* F7 H1 Rb2 Ti1 (P2$_{1}$/m, No. 11), diffusion of interstitial fluorine, ion charge: -1, path: the easiest: ML-r2SCAN on a learned potential's paths migration energy ΔE$_{m}$ 0.27 eV
* Ag1 Ba1 Se1 Te2 Y1 (C2/m, No. 12): ML-HSE06, on the structure from r2SCAN high-frequency dielectric constant (HSE06) 7.09